BaAl(BO3)F2 in P-62c, Si on B's site, in the growth that favours it most
functional: ML-r2SCAN with HSE06 band edges
remark: further charges may be stable
formation energy with Fermi level in mid gap: 1.00 eV

melt-quenched amorphous 39.7In2O3–41.3SnO2–19Ga2O3 (mol%)
functional: ML-r²SCAN
remark: a learned potential made the glass
static dielectric constant: 14.9

monoclinic CaDy2TeSeS2 in P2/m
functional: ML-r2SCAN and r2SCAN+rVV10
static dielectric constant: 13.6

monoclinic Hf(SO4)2 (hafnium sulfate) in C2/c
functional: ML-r2SCAN and r2SCAN+rVV10
static dielectric constant: 8.3

trigonal Cu2SiTe3 in P31, (11-20) face
functional: ML-r²SCAN
surface energy: 0.33 J/m²

tetragonal Fe5P3 in I4/mcm
functional: ML-r²SCAN
plasma frequency: 1.82 eV

amorphous Zn70Sb18Ti12 oxide
functional: ML-r²SCAN
remark: a learned potential made the glass
static dielectric constant: 15.4

tetragonal Hf4CoGa in P4/mcc
functional: ML-r²SCAN
mean linear thermal expansion at 300 K: 9.0 ppm/K

Sr3Ru gate electrode on a-HfO2
functional: ML-r²SCAN
remark: a learned potential made the glass
unrelaxed work of separation: 2.49 J/m²

Pd (001) bonded to α-silicon nitride-structured Si3N4 (0001)
functional: ML-r2SCAN+rVV10
remark: this method failed a lab check
work of separation: 2.30 J/m²

Sc2FePt in Fm-3m, (331) surface
functional: ML-r²SCAN
work function: 3.57 eV

Na2CaMgF6 in P21/c
functional: ML-r²SCAN
remark: without LO-TO splitting
highest zone-center phonon frequency: 519 cm⁻¹

tetragonal Cd2GeTe4 in I-4
functional: ML-G0W0 with spin-orbit coupling
predicted band gap: 1.22 eV

melt-quenched amorphous 66.7SiO2–28.2Al2O3–5.1TiO2 (mol%)
functional: ML-HSE
remark: a learned potential made the glass
predicted gap with tail states: 4.75 eV

triclinic KOsBeH7 in P-1, As(K), at the defect's most favorable μ limit
functional: ML-r2SCAN with HSE06 band edges
remark: further charges may be stable
formation energy with Fermi level in mid gap: 2.54 eV

orthorhombic LiSmGe2 in Pnma, (011) face
functional: ML-r²SCAN
surface energy: 0.88 J/m²

Al with W in solid solution (850 K)
functional: ML-r²SCAN
free energy of segregation to grain boundaries: -0.35 eV

cubic Cu6SnMoSe8 in F-43m, (110) face, from the bulk band edges
functional: ML-r²SCAN
ionization potential: 4.96 eV

BaTiO3/LaAlxSc1−xO3 (x = 0.5) heterojunction, (001) orientation, at the in-plane lattice constant of SrTiO3
functional: an ML model of a dielectric-dependent hybrid + SOC
remark: this method failed a lab check
electron barrier from the first layer into the second: 2.88 eV

tetragonal Al2BiSb in I-42d, (110) face, from the bulk band edges
functional: ML-HSE
ionization potential: 4.90 eV

InxGa1−xAs (x = 0.125)/InxGa1−xP (x = 0.625) heterojunction, (001) orientation, at the in-plane lattice constant of GaAs
functional: ML-HSE06 + SOC
remark: this method failed a lab check
electron barrier from the first layer into the second: 0.18 eV

cubic TaBa7Lu4Bi4O24 in P-43m, V(O)⁰, oxygen-rich environment
functional: ML-r²SCAN
formation energy: 1.67 eV

rhombohedral Y2RuZn3 in R-3m, (21-31) face
functional: ML-r²SCAN
work function: 3.22 eV

cubic KFeF3 (potassium iron(II) fluoride) in Pm-3m, H(i)
functional: ML-r2SCAN with HSE06 band edges
remark: further charges may be stable
transition level above valence band (+1/0): 1.77 eV

melt-quenched amorphous 32.8Bi2O3–31.1Lu2O3–36.1SiO2 (mol%)
functional: ML-r2SCAN+rVV10
remark: a learned potential made the glass
density: 7.69 g/cm³

Au (111)/single-layer SnSe2
functional: ML-r2SCAN+rVV10 with HSE06 band edges
remark: this method failed a lab check
electron barrier: 0.04 eV

Cu2CoB2O6 in P21/c, (010) surface, from the bulk band edges
functional: ML-r²SCAN
ionization potential: 5.93 eV

rhombohedral SrAg2Se2 in R-3m
functional: ML-HSEsol
electronic permittivity: 6.66

melt-quenched amorphous 41.4Al2O3–57.1SiO2–1.4B2O3 (mol%)
functional: ML-r2SCAN+rVV10
remark: a learned potential made the glass
formation energy: -3.06 eV/atom

trigonal KAsTeO6 in P312
functional: ML-r²SCAN
static dielectric constant: 6.9

BaSbO2Br in P21/c
functional: ML-r2SCAN, quasi-harmonic to first order
mean linear thermal expansion at 300 K by r2SCAN: 16.8 10⁻⁶/K

Sr3Ru2O7 in Cmc21, (010) surface
functional: ML-r²SCAN
surface energy: 0.75 J/m²